BiHfTe in R-3m by ML-r²SCAN+rVV10 -> absorptive part of the interband relative permittivity at 5 eV 9.4